Estimates, from a fitted model

ML-estimated band gap [eV]
YCuTeO: 2.2
CuI0.5Br1.5: 1.6
Na11RbV4O16: 3.6
In1.2Ga0.8SiPbSe6: 2.0
EuV5Hg2O16: 2.5
SrZn4Te5: 1.8
La1.2Sc0.8ZnSnO6: 4.1
Cu2As2Se3O2 [P21/c]: 1.4
Na2Sn2Se5: 2.0
Li1.96Ag0.04In2GeS6: 3.4
Rb0.75Cs0.25LaGeS4: 3.4
MgRu2PdO6: 0.48
GaC0.0001N0.9999: 3.4
BaCdSe2 [Pmc21]: 2.3
SrZnV2O7: 2.7
NaLa2NbO6: 4.0
SrGa4NiO8 [Fd-3m]: 3.6
SrZnGeS4: 3.4
KLaGeO4 [P21]: 5.4
GdFe2BiB2O8: 2.3
Gd2W2O7: 0.9
Ca4ZrN4: 2.1
NiW0.95Ta0.05O4: 2.9
Al0.34Ga0.66As: 1.9